ML-r2SCAN gives Sr2Pt4AuIn3 in P-4m2 a square root of the mean-square Fermi velocity of 6.33 ×10⁵ m/s. ML-r2SCAN gives Y2Mg17Ru4 in I-42m a square root of the mean-square Fermi velocity of 3.05 ×10⁵ m/s. ML-r2SCAN gives Ca₆HfNi₉Ge₄As₈Ru₂ in Imm2 a square root of the mean-square Fermi velocity of 3.19 ×10⁵ m/s. ML-r2SCAN gives Te₈BSb₂ in P2₁/m a square root of the mean-square Fermi velocity of 5.34 ×10⁵ m/s. ML-r2SCAN predicts that Pt2ZrIn in Pmmn has a square root of the mean-square Fermi velocity of 4.68 ×10⁵ m/s. ML-r2SCAN gives V3Ge in Pm-3n a square root of the mean-square Fermi velocity of 2.04 ×10⁵ m/s. ML-r2SCAN gives Cu₃Ag in P2₁/m a square root of the mean-square Fermi velocity of 11.2 ×10⁵ m/s. ML-r2SCAN predicts that SnGe₃Ir₆Au₁₂F₂ in P6̄m2 has a square root of the mean-square Fermi velocity of 5.24 ×10⁵ m/s. ML-r2SCAN predicts that Re2Si in I4/mmm has a square root of the mean-square Fermi velocity of 6.74 ×10⁵ m/s. ML-r2SCAN predicts that Ba₂PtAuZn in C2/m has a square root of the mean-square Fermi velocity of 3.95 ×10⁵ m/s. ML-r2SCAN gives Zr₂PtP in P2₁/m a square root of the mean-square Fermi velocity of 3.89 ×10⁵ m/s. ML-r2SCAN predicts that Zr2MnZn8Ga5Rh2 in P4/mmm has a square root of the mean-square Fermi velocity of 4.94 ×10⁵ m/s. ML-r2SCAN gives NaFePd₂ in P4/mmm a square root of the mean-square Fermi velocity of 4.04 ×10⁵ m/s. ML-r2SCAN gives WNiGe in Pnma a square root of the mean-square Fermi velocity of 2.72 ×10⁵ m/s. ML-r2SCAN predicts that La₁₁Y₆MgSe₁₄S₇ in C2/m has a square root of the mean-square Fermi velocity of 4.61 ×10⁵ m/s. ML-r2SCAN predicts that Mg2CoSn2 in C2/c has a square root of the mean-square Fermi velocity of 3.85 ×10⁵ m/s. ML-r2SCAN gives Ag₂Ir₃In₂ in P4₁ a square root of the mean-square Fermi velocity of 3.37 ×10⁵ m/s. ML-r2SCAN gives Sr₂NiGe₃ in Fmmm a square root of the mean-square Fermi velocity of 4.19 ×10⁵ m/s. ML-r2SCAN predicts that CaTcPdAu in Amm2 has a square root of the mean-square Fermi velocity of 4.08 ×10⁵ m/s. ML-r2SCAN gives LiIn₄Pd₃Pt₂ in P4/mmm a square root of the mean-square Fermi velocity of 8.8 ×10⁵ m/s. ML-r2SCAN predicts that Pa₄RhSiC₂ in P3 has a square root of the mean-square Fermi velocity of 1.96 ×10⁵ m/s. ML-r2SCAN predicts that CoPd₂ in Fd3̄m has a square root of the mean-square Fermi velocity of 5.17 ×10⁵ m/s. ML-r2SCAN gives Ba3CuGe6Ru3Rh2 in I-4m2 a square root of the mean-square Fermi velocity of 4.33 ×10⁵ m/s. ML-r2SCAN gives Zr₅GaBP₂ in P4/mmm a square root of the mean-square Fermi velocity of 3.90 ×10⁵ m/s. ML-r2SCAN predicts that MoRh₅Si₄ in C2/m has a square root of the mean-square Fermi velocity of 3.70 ×10⁵ m/s. ML-r2SCAN predicts that V₂Zn₁₂Ir₅Ru₅ in Pmm2 has a square root of the mean-square Fermi velocity of 3.92 ×10⁵ m/s. ML-r2SCAN predicts that K₅Pu₂Tl₃Ni₂ in I4/mcm has a square root of the mean-square Fermi velocity of 1.69 ×10⁵ m/s. ML-r2SCAN gives CaZrIr₂ in P4/mmm a square root of the mean-square Fermi velocity of 7.70 ×10⁵ m/s. ML-r2SCAN predicts that Sc₃B₂SbP₂N in Pm3̄m has a square root of the mean-square Fermi velocity of 5.68 ×10⁵ m/s. ML-r2SCAN predicts that SrAgAu in P6̄m2 has a square root of the mean-square Fermi velocity of 9.0 ×10⁵ m/s. ML-r2SCAN gives LaCu₅Rh₂ in Immm a square root of the mean-square Fermi velocity of 4.71 ×10⁵ m/s. ML-r2SCAN gives PtGa in R-3m a square root of the mean-square Fermi velocity of 8.1 ×10⁵ m/s.